Formula & Space group & Method & Static relative permittivity \\
\hline
RuSrF6 & P-1 & ML-r2SCAN+U and HSE06 & 8.3 \\